Estimated by a model fitted to DFT

formula; functional; remark; work of separation [J/m²]
hexagonal LaCu2 (10-11) grown on rhombohedral BiFeO3 (11-20); estimated r2SCAN+rVV10; this method failed a lab check: work of separation; 2.61
P4/mmm TaRu(111) on I4/mmm In(001); estimated r2SCAN+rVV10; -; 3.11
Fd-3m MgCu2(110) on F-43m InP(110); estimated r2SCAN+rVV10; this method failed a lab check: work of separation; 1.97
Imm2 Cu2SnTe3(121) on I4/mcm Ta5Si3(110); estimated r2SCAN+rVV10; -; 2.75
L12-ordered CuAu3 (110) grown on CaF2-type NiSi2 (110); estimated r2SCAN+rVV10; -; 2.66
hexagonal Nb3Te4 (10-10) grown on cubic LaMg (100); estimated r2SCAN+rVV10; -; 1.55
P-62m Pd2Ge(10-10) on I41/amd Sn(101); estimated r2SCAN+rVV10; -; 2.13
cubic Laves phase LuIr2 (100) grown on tetragonal TaAs (103); estimated r2SCAN+rVV10; -; 2.97
Pmc21 AlGaN2(010) [wurtzite (10-10)] on Pna21 MgGeN2(100); estimated r2SCAN+rVV10; -; 3.75
hexagonal NbAu2 (10-10) grown on marcasite-type NiSb2 (101); estimated r2SCAN+rVV10; -; 2.88
P6/mmm YGa2(10-11) on R-3m NaRhO2(0001); estimated r2SCAN+rVV10; this method failed a lab check: work of separation; 0.78
cubic RbCl (100) grown on sillenite-type Bi12GeO20 (100); estimated r2SCAN+rVV10; -; 0.42
rhombohedral TlErS2 (0001) grown on cubic AlAs (111)A; estimated r2SCAN+rVV10; -; 0.45
P63/mmc Cd(0001) on Pmmn RuB2(100); estimated r2SCAN+rVV10; -; 1.89
Pnma MoGe2(001) on P-3m1 Ag2F(01-11); estimated r2SCAN+rVV10; -; 2.29
Cu3Au (111) on SrVO3 (110); estimated r2SCAN+rVV10; this method has passed no lab check, and failed one on pairs that react; 0.98
B2 YbIn (110) grown on body-centered cubic Mo (110); estimated r2SCAN+rVV10; -; 3.09
body-centered cubic Ta (110) grown on orthorhombic Ag3Sn (001); estimated r2SCAN+rVV10; -; 3.09
Pm-3m Ni3Si(110) on Ia-3 Mg3P2(110); estimated r2SCAN+rVV10; this method failed a lab check: work of separation; 2.91
rutile-type IrO2 (110) grown on cubic Rb2TeCl6 (100); estimated r2SCAN+rVV10; this method failed a lab check: work of separation; 0.59
Al3Sc (111) on V-terminated SrVO3 (001); estimated r2SCAN+rVV10; this method has passed no lab check, and failed one on pairs that react; 1.94
bcc Cr (100) grown on cubic HfW2 (110); estimated r2SCAN+rVV10; -; 4.08
MgCu2-type ScNi2 (110) grown on cubic SiGe (110); estimated r2SCAN+rVV10; this method failed a lab check: work of separation; 3.62
tetragonal Ta2B (001) grown on monoclinic CuAl (001); estimated r2SCAN+rVV10; -; 3.91